Estimates, from a fitted model

Table. ML-estimated bandgap [electronvolts].
F5GaH10N2O (Pbcn) | 7.16
Sr2V3S5O18 | 2.39
Cd0.96Be0.04Te | 1.61
NiS3 | 1.00
Li2.98Rb0.02N | 2.19
KEu0.75La0.25GeS4 | 1.80
Ba1.4496Sr0.3624H2.618I | 3.03
SnSrCs2Te4 | 1.54